These calculated values have been blurred a little, so none is exact

orthorhombic hafnium oxide (Pca21, no. 29), complex of a fluorine-on-oxygen substitution and an aluminum-on-hafnium substitution (F_O–Al_Hf)
functional: approximate HSE06
binding energy (positive if they attract) (Al_Hf(-1) + F_O(-1) → Al_Hf–F_O(-2)): 0.41 eV

gallium arsenide, complex of hydrogen at an interstitial site and a boron-on-gallium substitution (H_i–B_Ga)
functional: approximate HSE06
binding energy (positive if they attract) (between neutral defects): 1.04 eV

4H-silicon carbide (P63mc, no. 186), complex of a boron-on-carbon substitution and an arsenic-on-silicon substitution (B_C–As_Si)
functional: approximate HSE06
binding energy (positive if they attract) (As_Si(+1) + B_C(0) → As_Si–B_C(+1)): 1 eV

zircon-type ZrSiO4, complex of hydrogen at an interstitial site and hydrogen at an interstitial site (H_i–H_i)
functional: approximate HSE06
binding energy (positive if they attract) (Fermi level at the valence band's top): -0.25 eV

zircon-type hafnium silicate, complex of an aluminum-on-silicon substitution and an aluminum-on-silicon substitution (Al_Si–Al_Si)
functional: approximate HSE06
binding energy (positive if they attract) (Al_Si(0) + Al_Si(0) → Al_Si–Al_Si(0)): 0.89 eV

alpha-quartz silica, complex of a tin-on-silicon substitution and a fluorine-on-oxygen substitution (Sn_Si–F_O)
functional: approximate HSE06
remark: the host may rearrange around F_O(0)
binding energy (positive if they attract) (between neutral defects): 2.24 eV

monoclinic HZO (Pc, no. 7), complex of a magnesium-on-hafnium substitution and a gallium-on-hafnium substitution (Mg_Hf–Ga_Hf), ordered arrangement of the alloy atoms
functional: approximate HSE06
remark: the host may rearrange around Ga_Hf–Mg_Hf(+2); the host may rearrange around Ga_Hf(+1); the host may rearrange around Mg_Hf(+1); a lower state of Mg_Hf(+1) may be missing
binding energy (positive if they attract) (Fermi level at the host's own trapped hole's level): 0.95 eV

2H-WSe2 (P63/mmc), N on Se's site next to N on Se's site
functional: approximate HSE06
binding energy (positive if they attract) (between neutral defects): -0.32 eV

silicon, complex of fluorine at an interstitial site and substitutional indium (F_i–In_Si)
functional: approximate HSE06
binding energy (positive if they attract) (between neutral defects): 2.14 eV

beta-Ga2O3 (C2/m), Cl on O's site next to Zr on Ga's site
functional: approximate HSE06
binding energy (positive if they attract) (between neutral defects): -1.25 eV

gallium nitride, complex of a native nitrogen interstitial and hydrogen at an interstitial site (N_i–H_i)
functional: approximate HSE06
binding energy (positive if they attract) (Fermi level at the valence band's top): -0.21 eV

cubic carbon (Fd-3m, no. 227), sulfur–vacancy pair (V_C–S_C)
functional: approximate HSE06
binding energy (positive if they attract) (between neutral defects): 10.81 eV

wurtzite AlN (P63mc), Ca on Al's site next to Zn on Al's site
functional: approximate HSE06
binding energy (positive if they attract) (Ca_Al(-1) + Zn_Al(-1) → Ca_Al–Zn_Al(-2)): -0.98 eV

monoclinic ZrO2 (P21/c), Si on Zr's site next to interstitial O
functional: approximate HSE06
binding energy (positive if they attract) (between neutral defects): 0.79 eV

InGaZnO4 (P2/m), Sn on Ga's site next to W on In's site, an ordered alloy
functional: approximate HSE06
remark: Sn_Ga–W_In(+2) can rearrange into a lower defect
binding energy (positive if they attract) (between neutral defects): -0.15 eV

aluminum arsenide, complex of a silicon-on-aluminum substitution and an oxygen-on-arsenic substitution (Si_Al–O_As)
functional: approximate HSE06
binding energy (positive if they attract) (Fermi level at mid-gap): 0.51 eV